According to ML-HSE06, Ca₂Sc₂CMo₂ in P3̄m1 has a predicted electronic band gap of 0.00 eV.
At the ML-HSE06 level, C8H10 in P21/c shows a predicted electronic band gap of 5.08 eV.
According to ML-HSE06, BiAc₂NpO₈ in P2/m has a predicted electronic band gap of 1.94 eV.
According to ML-HSE06, La₃Ti₂₁In₈Fe₁₆ in Cm has a predicted electronic band gap of 0.00 eV.